Estimated by a model fitted to DFT

ML-estimated HSE06 predicts that the Sn_W-Ta_W complex in bulk 2H-WS2 has a pair binding energy at total charge -1 of -0.11 eV. estimated HSE06 predicts that Si on C's site next to interstitial C in C (Fd-3m) has a binding energy for E_F pinned at the valence band's top of 1.29 eV. ML-HSE06 predicts that a complex of Al replacing a Si atom and Au replacing a Si atom in diamond cubic Si (Fd-3m) has a pair binding energy (Al_Si(-1) + Au_Si(-1) → Al_Si–Au_Si(-2)) of 0.31 eV. estimated r2SCAN gives substitutional Mn on the Zn sublattice diffusing with a Zn vacancy, q = -1 in ZnO (wurtzite) a rate-limiting migration barrier of 1.18 eV. ML-estimated HSE06 predicts that Cd on the Hf sublattice directly beside the Se_O substitutional defect in m-HfO2 has a pair binding energy (Cd_Hf(0) + Se_O(+4) → Cd_Hf–Se_O(+4)) of 3.55 eV. ML-estimated HSE06 gives a C_Ga substitution paired with Y substituting for Ga in wurtzite GaN (remark: shallow levels aren't counted) a E(+1/0) − E_VBM of 3.04 eV. surrogate HSE06 gives interstitial C in the first coordination shell of Cu at a site normally held by Mo in 2H-MoS2 (P63/mmc) an energy lowering upon pairing, Cu_Mo(-1) + C_i(+1) → Cu_Mo–C_i(0) of 2.55 eV. surrogate HSE06 gives Zn_int carrying total charge 0 in Al2O3 (R-3c) (corundum) a migration barrier of 1.3 eV. surrogate DFT-HSE06 gives As on Ge's site next to interstitial vanadium (V, which isn't a vacancy) in diamond-cubic Ge (Fd-3m) (remark: shallow levels aren't counted) a charge-state transition level (2+/+) referenced to the VBM of 0.3 eV. ML-HSE06 predicts that the 1NN complex of substitutional S on the N site with the Na_Al substitutional defect in wurtzite AlN (remark: shallow levels aren't counted) has a distance of the +1/0 level below the conduction band of 4.71 eV. ML-predicted HSE06 predicts that the nearest-neighbour pair of a single B atom replacing Zr and substitutional Ti on the Hf site in HfZrO4 (Pc) (an ordered alloy) has a binding energy at E_F = mid-gap of 0.37 eV. ML-estimated HSE06 predicts that one Mg atom in place of a host Ge atom directly beside substitutional F on the O site in quartz-type GeO2 has a binding energy (positive if they attract) (between neutral defects) of 4.41 eV. ML-HSE06 predicts that a nearest-neighbor pair of titanium in place of one indium atom and nitrogen in place of one oxygen atom in bixbyite In2O3 (remark: shallow levels aren't counted) has a transition level above valence band (+5/+4) of 0.61 eV. estimated HSE06 predicts that the W_Sn-Li_i complex in rutile SnO2 has a complex binding energy for total charge +3 of -0.6 eV. estimated HSE06 gives P substituting for O directly beside the F interstitial in baddeleyite (ZrO2) (remark: shallow levels aren't counted) a thermodynamic +5/+4 level above the valence band of 0.88 eV. surrogate HSE06 gives migration of interstitial gallium in Si2N2O (Cmc21) (orthorhombic, charge +3) a kinetic barrier to long-range diffusion of 0.72 eV. ML-estimated HSE06 predicts that the C_O-Si_La complex in hexagonal La2O3 (remark: shallow levels aren't counted) has an energy of the +5/+3 transition above the valence band top of 2.78 eV. ML-estimated r2SCAN gives mobile interstitial F in fcc Pt an activation energy for migration of 0.97 eV. ML-HSE06 predicts that Na substituting for Si paired with a Li interstitial in α-quartz SiO2 has a binding energy (positive if they attract) (Na_Si(-2) + Li_i(+1) → Na_Si–Li_i(-1)) of 3.12 eV. ML-HSE06 gives Ge occupying one Si site directly beside Zn occupying one Si site in beta-Si3N4 (P63/m) a binding energy (positive if they attract) (Ge_Si(0) + Zn_Si(-1) → Ge_Si–Zn_Si(-1)) of 0.02 eV. estimated HSE06 predicts that the nearest-neighbour pair of a single Ta atom replacing Ga and substitutional Sn on the Ga site in zinc-blende GaAs has a binding energy (positive if they attract) (Sn_Ga(+1) + Ta_Ga(+1) → Sn_Ga–Ta_Ga(+2)) of -0.23 eV. surrogate r2SCAN gives Cd atom at an interstitial site carrying total charge 0 in SiC (4H) a hopping barrier for long-range diffusion of 1.01 eV. ML-estimated HSE06 predicts that the Cd-on-Y substitution as a nearest neighbour of interstitial H in bixbyite Y2O3 (remark: shallow levels aren't counted) has a CBM-referenced depth of ε(+1/0) of 4.95 eV. estimated r2SCAN predicts that the Ti interstitial with charge +1 in SnO (tetragonal) has a migration enthalpy of 1.01 eV. ML-estimated HSE06 gives substitutional Ca on the W sublattice beside a C_W substitution in 2H-WSe2 (P63/mmc) a binding energy with pair and constituents neutral of 1.5 eV. surrogate HSE06 gives the Re_Ge substitutional defect as a nearest neighbour of P occupying one Ge site in zinc-blende SiGe (an ordered alloy) a complex binding energy, P_Ge(+1) + Re_Ge(+1) → P_Ge–Re_Ge(+2) of -0.15 eV. ML-estimated HSE06 gives a complex of substitutional Be on the Si sublattice and a V_Si vacancy in zircon-type HfSiO4 (remark: shallow levels aren't counted) a ε(+2/+1) − E_V of 0.06 eV.